Estimates, from a fitted model

ML-estimated elastic constant c44 [gigapascals]
NbPdV: 68
Fe3In: 59
Yb0.2Ca0.8Al3: 44
Fm-3m Fe0.47Ni0.53: 120
Cu0.92Au0.08: 74
W0.4Fe0.6: 110
Pr2Ti2O7: 75
La2SeF4: 38
Gd1.96Sm0.04SO2 (#164): 74
Zr0.15Pt0.85: 100
As2Ru2Tb: 63
ScCoPO: 73
Cs0.05K0.95: 1.7
La0.98Pr0.02Ag: 21
RbNi3: 15
Co0.1Ni0.9: 130
HgH: 9
C4Si3Ti7: 150
Al0.8Co6.32Ni0.44W0.44: 140
PrSeF: 48
Be2Te0.1Se0.9S: 75
Cu0.9Ti0.1: 77
AgLaTe2: 23
Mn2.6Ga0.9Al0.1: 72
Cs6Rb4Tm3ICl18: 6.2
NaCsCl2: 7.1
Tm2Sn4Pd2Pb: 34
LiB2Ir2C (#139): 46
Nb0.21Fe2Sc0.79: 67
TmNbO4: 55
Ba0.2Mg0.8O: 80
Sr3GeCl3F7: 26